Estimated by a model fitted to DFT

ML-predicted HSE06 predicts that a complex of a vacant Si site and the Ge-on-Si substitution at nearest-neighbour separation in diamond cubic Si in Fd-3m has a complex binding energy for total charge 0 of 0.43 eV.

surrogate HSE06 gives Mg replacing a Si atom beside B at a Si site in β-SiC (remark: shallow levels aren't counted) a transition level above valence band (+1/0) of 0.13 eV.

ML-HSE06 predicts that a complex of C on the In site and substitutional Ge on the In sublattice in c-In2O3 (remark: shallow levels aren't counted) has a ε(+2/+1) above the valence band maximum of 2.58 eV.

ML-HSE06 predicts that the Se_O-Fe_i complex in α-quartz SiO2 has a binding energy of the pair in charge state +1 of 0.28 eV.

ML-estimated HSE06 gives the Sn_La-Na_i pair in hexagonal La2O3 (remark: shallow levels aren't counted) a transition level above valence band (+2/0) of 3.51 eV.

ML-estimated HSE06 predicts that K on Ga's site next to Re on Ga's site in wurtzite GaN (remark: shallow levels aren't counted) has a depth of the +2/+1 level below the CBM of 2.86 eV.

ML-predicted HSE06 predicts that the F_O substitutional defect adjacent to Si occupying one O site in crystalline InGaZnO4, with Ga and Zn ordered in rows (remark: shallow levels aren't counted) has an energy of the +3/+1 transition below the conduction band bottom of 1.4 eV.

ML-estimated HSE06 predicts that the 1NN complex of substitutional Ge on the In site with Br at a site normally held by As in In0.5Ga0.5As, with In and Ga in alternate (001) planes (the real alloy is mostly random) has a E_B (neutral) of -0.24 eV.